amorphous germanium-arsenic-tellurium-selenium (8 at.% Ge, 14 at.% As, 69 at.% Te and 9 at.% Se) was studied in ML-r²SCAN+D3 (remark: a learned potential made the glass), where its formation energy equals 0.09 eV/atom.
Within ML-RPBE, a (110)-oriented tetragonal YCuGa₃ surface (I4mm, #107) is found to have an adsorption energy of S by RPBE of -1.70 eV.
Within ML-r²SCAN+rVV10 with HSE06 band edges, a Pd(001) coating on cubic perovskite-structured KMgF₃(110) is found to have an electron barrier of 4.01 eV.
amorphous Fe43Ni48B9 was studied in ML-DFT (r2SCAN) (remark: a learned potential made the glass; the modulus is about 15% above a fully relaxed glass's), where its Young's modulus equals 136 GPa.
The (100) surface of Hf(SbO4)Cl (C2/c) was studied in ML-DFT (r2SCAN), where its surface energy equals 0.34 J/m2.
Within ML-r²SCAN+rVV10, the (100) surface of AuNbSe4 (P2/m) is found to have a work function of 5.46 eV.
Ag(001) on CaMoO4(001) (scheelite structure) was studied in ML-r²SCAN+rVV10 (remark: this method failed a lab check), where its work of separation equals 0.51 J/m².
N on the S site in cubic Ca₄P₆N₁₂S (I4̄3m, #217) was studied in ML-hybrid DFT (HSE06) (remark: further charges may be stable), where its transition level above valence band (0/-1) equals 1.67 eV.